Estimated by a model fitted to DFT

With ML-r2SCAN+rVV10, we obtain for a ZrIr₃(100)/WO₃(001) stack (remark: this method failed a lab check: work of separation) a work of separation of 1.94 J/m².
Calculations on a SrHfO₃(101)/cubic CdS(100) stack with ML-r2SCAN+rVV10 yield a work of separation of 1.13 J/m².
Calculations on a ZrSi(001)/NiSi(011) stack with ML-r2SCAN+rVV10 yield a work of separation of 2.98 J/m².
Calculations on a TaAs(001)/PdTe(10-10) stack with ML-r2SCAN+rVV10 yield a work of separation of 2.81 J/m².
Calculations on I41/amd YSi2(101) on P-3m1 Ni2In3(0001) with ML-r2SCAN+rVV10 yield a work of separation of 2.19 J/m².
Calculations on Fm-3m TiC(100) on P-6m2 MoP(10-11) with ML-r2SCAN+rVV10 yield a work of separation of 3.08 J/m².
With ML-r2SCAN+rVV10, we obtain for a Mo₃B₂(201)/GaF₃(10-14) stack (remark: this method failed a lab check: work of separation) a work of separation of 1.52 J/m².
With ML-r2SCAN+rVV10, we obtain for a Ba₃SnO(111)/Ti₅Si₃(0001) stack a work of separation of 2.25 J/m².